Machine-learning estimates, not calculations

Calculations on a complex of N replacing an O atom and a K interstitial in zircon-type HfSiO4 with ML-HSE06 yield a binding energy associated with N_O(+4) + K_i(+1) → N_O–K_i(+5) of -0.86 eV.